Machine-learning estimates for known or invented materials.

Interstitial F in Sr2Mg3F10 [C2/m] was studied in ML-HSE06 hybrid DFT (remark: further charges may be stable), where its trap level E_t − E_v (0/-) equals 2.17 eV.
Within ML-r2SCAN+rVV10, Fm-3m TiC(100) on Fm-3m NaF(100) (remark: this method failed a lab check) is found to have a work of separation of 0.39 J m-2.